{"compound": "Er2ZnIn2Ga intermetallic", "space_group": "No. 62", "method": "ML-DFT (r2SCAN)", "intraband plasma frequency [eV]": 3.5}
{"compound": "Sr15Ca3HgAs2Pt", "space_group": "P42/mmc", "method": "ML-DFT (r2SCAN)", "intraband plasma frequency [eV]": 1.7}
{"compound": "Cs3HS2O8", "space_group": "No. 12", "system": "(100) slab, from the bulk band edges", "method": "ML-hybrid DFT (HSE06)", "ionization potential [eV]": 6.9}
{"compound": "copper lanthanum oxide (CuLaO2)", "space_group": "No. 194", "system": "Ba(La), under the most favorable growth conditions for the defect", "method": "ML-r²SCAN with HSE06 band edges", "remark": "further charges may be stable", "E_form (EF at midgap) [eV]": 0.1}